Estimates from a network trained on simulations for known or invented materials (not simulated directly)

With ML-r2SCAN+rVV10, we obtain for Ta–In–Hf–O glass (22 at.% Ta, 5.5 at.% In, 3.1 at.% Hf and 69.4 at.% O) (remark: a learned potential made the glass) a formation energy of -2.94 eV/atom.
Calculations on phosphorus at the selenium position in copper indium zirconium selenide (CuInZrSe₃) [Cmcm] with ML-r2SCAN with HSE06 band edges (remark: further charges may be stable) yield a transition level above valence band (0/-1) of 0.00 eV.